Surrogate-model predictions

## zinc-blende GaAs, C substituting for As paired with substitutional In on the Ga sublattice
ML-HSE06 results
binding energy (positive if they attract) (C_As(-1) + In_Ga(0) → C_As–In_Ga(-1)): 0.07 eV

## zinc-blende GaSb, one Y atom in place of a host Ga atom next to an interstitial C atom
ML-HSE06 results
complex binding energy with E_F at the conduction band's bottom: 0.36 eV

## Hf0.5Zr0.5O2 in hafnia's polar orthorhombic form, with Hf and Zr in alternate (001) planes, Li on Hf's site next to interstitial K
ML-HSE06 results
binding energy (positive if they attract) (Li_Hf(0) + K_i(+1) → Li_Hf–K_i(+1)): 1 eV

## alpha-quartz GeO2, As on Ge's site next to Se on O's site
ML-estimated HSE06 results
remark: shallow levels aren't counted
+3/+2 thermodynamic level below the CBM: 5.19 eV

## 3C-SiC, Sc on C's site next to interstitial Cr
ML-estimated HSE06 results
charge-conserving binding energy for Sc_C(+1) + Cr_i(+2) → Sc_C–Cr_i(+3): 0.97 eV

## baddeleyite (ZrO2), complex of one Zr atom in place of a host O atom and one Li atom in an interstitial position at nearest-neighbour separation
ML-predicted HSE06 results
remark: shallow levels aren't counted
0/-1 level relative to the VBM: 4.64 eV

## α-Al2O3, S occupying one O site immediately neighbouring C substituting for Al
ML-HSE06 results
fixed-charge binding energy for C_Al(-2) + S_O(0) → C_Al–S_O(-2): 2.04 eV

## crystalline InGaZnO4, with Ga and Zn ordered in rows, complex of silver at a gallium site and a tantalum atom occupying an indium site
ML-estimated HSE06 results
Fermi-level-dependent binding energy at mid-gap: 1.36 eV

## Ga2O3 (space group C2/m), Ta migration by the vacancy mechanism, β-phase, on Ga's site, paired with a vacancy of Ga, charge -1
ML-estimated r2SCAN results
diffusion barrier: 2.74 eV

## alpha-quartz SiO2, vacant O site and the K interstitial on neighbouring sites
surrogate HSE06 results
binding energy of the pair in charge state -1: 0.87 eV

## GaP (space group F-43m), Nb on interstitial sites in charge state +3, zinc-blende
ML-r2SCAN results
migration barrier: 1.73 eV

## diamond cubic Si (space group Fd-3m), vacancy on the Si sublattice as a nearest neighbour of Ni at an interstitial site
estimated HSE06 results
binding energy associated with v_Si(-2) + Ni_i(0) → v_Si–Ni_i(-2): 1.5 eV

## hexagonal La2O3 (space group P-3m1), F_O substitution paired with Zr in place of one La atom
ML-predicted HSE06 results
association energy for F_O(-1) + Zr_La(-1) → F_O–Zr_La(-2): 0.32 eV

## SiGe (space group F-43m), mobile interstitial Ta with charge +2, ordered zinc-blende
estimated r2SCAN results
hopping barrier for long-range diffusion: 2.22 eV

## bulk 2H-MoS2, Nb on the Mo sublattice paired with an interstitial Co atom at nearest-neighbour distance
estimated HSE06 results
complex binding energy, Nb_Mo(-1) + Co_i(+1) → Nb_Mo–Co_i(0): 0.5 eV

## zinc-blende AlAs (space group F-43m), single In atom replacing Al as a nearest neighbour of Re on the Al sublattice
ML-predicted HSE06 results
energy released by the reaction In_Al(0) + Re_Al(-1) → In_Al–Re_Al(-1): 0.06 eV

## antiferrodistortive SrTiO3, Mn atom occupying a Ti site next to a vacant O site
ML-HSE06 results
binding energy (positive if they attract) (between neutral defects): 3.2 eV

## diamond, Sn substituting for C and the K_i defect on neighbouring sites
ML-estimated HSE06 results
binding energy (attraction positive) for Sn_C(0) + K_i(+1) → Sn_C–K_i(+1): -0.07 eV

## zinc-blende InP, interstitial Ti with charge 0
estimated r2SCAN results
migration barrier: 1.12 eV

## zinc-blende ZnS, Se in interstitial configuration [+2]
ML-estimated HSE06 results
migration energy: 1 eV

## wurtzite GaN, one Ge atom in place of a host Ga atom and the Co_i defect on neighbouring sites
surrogate HSE06 results
remark: shallow levels aren't counted
ε(+3/+2) measured down from the conduction band edge: 2.45 eV

## wurtzite AlN (space group P63mc), interstitial N next to interstitial vanadium (V, which isn't a vacancy)
surrogate HSE06 results
binding energy (positive if they attract) (Fermi level at mid-gap): 2.86 eV

## zinc-blende ZnSe, -2 state of substitutional Be on the Zn sublattice diffusing with a Zn vacancy
ML-r2SCAN results
migration barrier: 1.5 eV

## diamond-cubic Ge (space group Fd-3m), Co on Ge's site next to Sn on Ge's site
estimated HSE06 results
binding energy evaluated at mid-gap: 0.07 eV

## polar orthorhombic HfO2, vacancy on the Hf sublattice adjacent to N substituting for O
ML-predicted HSE06 results
remark: shallow levels aren't counted
-1/-3 ionization level above the VBM: 2.95 eV

## zinc-blende BAs, nearest-neighbor pair of iron on the boron site and a Cl_As substitution
ML-HSE06 results
binding energy for Cl_As(0) + Fe_B(-1) → Cl_As–Fe_B(-1): 1.17 eV

## B1 MgO, one B atom in place of a host Mg atom adjacent to the Ni_i defect
estimated HSE06 results
reaction energy gain for B_Mg(-2) + Ni_i(0) → B_Mg–Ni_i(-2): 2.22 eV

## TiO2, diffusing Re interstitials in the +3 charge state, anatase
ML-r2SCAN results
hopping barrier for long-range diffusion: 1.76 eV

## rhombohedral LaAlO3, Ge_Al-Y_Al pair
surrogate HSE06 results
remark: shallow levels aren't counted
ε(+2/+1) − E_V: 0.17 eV

## ZrSiO4 (space group I41/amd), complex of substitutional As on the Zr sublattice and Re replacing a Zr atom
surrogate HSE06 results
binding energy of the complex formed via As_Zr(+1) + Re_Zr(+3) → As_Zr–Re_Zr(+4): -0.78 eV

## fluorite CeO2, Fe on Ce's site next to interstitial Cl
estimated HSE06 results
binding energy (positive if they attract) (Fe_Ce(-2) + Cl_i(-1) → Fe_Ce–Cl_i(-3)): 0.98 eV

## wurtzite ZnO, Li_i interstitial next to interstitial N
estimated HSE06 results
binding energy, neutral complex from neutral partners: 1.88 eV